Machine-learning estimates, not calculations

ML-predicted HSE06 predicts that Si on As's site next to W on Ga's site in zinc-blende GaAs (space group F-43m) has an association energy (neutral pair from neutral constituents, isolated defects minus complex) of 1.59 eV.